{"compound": "orthorhombic CdFe₂Te₄", "space_group": "No. 31", "system": "(010)-oriented surface", "method": "ML-RPBE", "RPBE-calculated adsorption energy E_ads for CH₃ [eV]": 1.3}
{"compound": "orthorhombic ScLa₂N", "space_group": "No. 65", "system": "(100)-oriented surface", "method": "an ML model of the study of adsorption in HSE06+D4 (starting from r²SCAN's structures)", "ΔE_ads of O (HSE06-D4) [eV]": -3.4}
{"compound": "Na2LaScTe4", "space_group": "P2/m", "system": "(10-2) surface", "method": "ML-RPBE", "Ead of H using RPBE [eV]": 1.1}
{"compound": "orthorhombic VP₂O₇", "space_group": "No. 43", "system": "(010)-oriented surface", "method": "ML-RPBE", "RPBE-calculated adsorption energy E_ads for CO [eV]": -0.7}
{"compound": "cubic TeAl₂S₄", "space_group": "No. 227", "system": "(100)-oriented surface", "method": "an ML model of the study of adsorption in HSE06 (starting from r²SCAN's structures)", "hybrid-DFT (HSE06) adsorption energy for *H [eV]": -0.1}
{"compound": "rhombohedral DyNbC₂", "space_group": "No. 166", "system": "(011̄5)-oriented surface", "method": "an ML model of the study of adsorption in HSE06+D4 (starting from r²SCAN's structures)", "ΔE_ads of H (HSE06-D4) [eV]": -1.2}
{"compound": "tetragonal CoFeGa₂", "space_group": "No. 123", "system": "(102)-oriented surface", "method": "ML-DFT (r2SCAN)", "adsorption energy of OH calculated with the r²SCAN functional [eV]": -0.4}
{"compound": "orthorhombic Gd₂RuO₃", "space_group": "No. 71", "system": "(010)-oriented surface", "method": "an ML model of the study of adsorption in HSE06+D4 (starting from r²SCAN+rVV10's structures)", "ΔE_ads of O (HSE06-D4) [eV]": 0.4}